ML-DFT-r2SCAN predicts that crystalline NbVN2 on amorphous Al2O3 (remark: a learned potential made the glass; this method failed a lab check) has an effective work function of 3.54 eV.